Estimated by a model fitted to DFT

* monoclinic ZrO2 in P21/c, fluorine on the oxygen site paired with substitutional indium on the zirconium sublattice: surrogate HSE06 (remark: shallow levels aren't counted) distance of the 0/-2 level below the conduction band 0.2 eV